Estimated by a model fitted to DFT

LaOBr(001) [P4/nmm] grown on Ag2SiS3(001) [P21/c]
functional: ML-r2SCAN+rVV10
work of separation W_sep: 0.22 J/m^2

Cs(110) [Im-3m] grown on BaCeO3(001) [Pnma]
functional: ML-r2SCAN+rVV10
remark: this method failed a lab check: work of separation
work of separation W_sep: 0.51 J/m^2

NaInSe2(01-12) [R-3m] grown on SrZnF4(112) [I41/a]
functional: ML-r2SCAN+rVV10
work of separation W_sep: 0.79 J/m^2

Al4C3(0001) [R-3m] grown on Bi2TeO5(100) [Aem2]
functional: ML-r2SCAN+rVV10
work of separation W_sep: 0.96 J/m^2

Hf2Te(001) [C2/m] grown on La(0001) [P63/mmc]
functional: ML-r2SCAN+rVV10
work of separation W_sep: 1.63 J/m^2

Ba2Nb5O9(001) [P4/mmm] grown on CsPbBr3(100) [Pm-3m]
functional: ML-r2SCAN+rVV10
remark: this method failed a lab check: work of separation
work of separation W_sep: 0.98 J/m^2

Hf3AlN(010) [Cmcm] grown on MoGe2(100) [Pnma]
functional: ML-r2SCAN+rVV10
work of separation W_sep: 4.43 J/m^2

K(110) [Im-3m] grown on Cu3Al(021) [Pmmn]
functional: ML-r2SCAN+rVV10
work of separation W_sep: 1.22 J/m^2

Zr3AlN(001) [Cmcm] grown on BaMoO3(111) [Pm-3m]
functional: ML-r2SCAN+rVV10
work of separation W_sep: 2.55 J/m^2

MgO(100) [Fm-3m] grown on CsH(100) [Fm-3m]
functional: ML-r2SCAN+rVV10
work of separation W_sep: 0.28 J/m^2

I4/mmm Ba3In2O6(001) on Fm-3m BaF2(110)
functional: ML-r2SCAN+rVV10
work of separation W_sep: 0.95 J/m^2

KMgF3(100) [Pm-3m] grown on AlGaAs2(100) [P-4m2] [zincblende (110)]
functional: ML-r2SCAN+rVV10
work of separation W_sep: 0.45 J/m^2

Pm-3m TiRe(110) on R-3c LaAlO3(10-14)
functional: ML-r2SCAN+rVV10
remark: this method failed a lab check: work of separation
work of separation W_sep: 2.04 J/m^2

SrNbO3(010) [Pnma] grown on KF(100) [Fm-3m]
functional: ML-r2SCAN+rVV10
remark: this method failed a lab check: work of separation
work of separation W_sep: 0.96 J/m^2

P6/mmm YSi2(10-11) on Fm-3m SrO(100)
functional: ML-r2SCAN+rVV10
remark: this method failed a lab check: work of separation
work of separation W_sep: 0.73 J/m^2

CdZnTe2(112) [P-4m2] [zincblende (110)] grown on Na3OCl(110) [Pm-3m]
functional: ML-r2SCAN+rVV10
work of separation W_sep: 0.89 J/m^2